A fitted model's guesses for possibly hypothetical materials:

compound	theory	volumetric mass density [g cm⁻³]
amorphous Hg39Si15S46	an ML model of a learned potential	4.19
melt-quenched amorphous SiTeSe (atomic ratio Si:Te:Se = 10:76:14)	an ML model of a learned potential	5.15